Estimates for ideal, clean interfaces

| formula | method | work of separation [J/m²] |
|---|---|---|
| P4/mmm MnPd(001) on P4/mbm Hf3Ge2(100) | ML-r2SCAN+rVV10 | 3.6 |
| Fm-3m Rh(111) on Pm-3m SrHg(100) | ML-r2SCAN+rVV10 | 2.82 |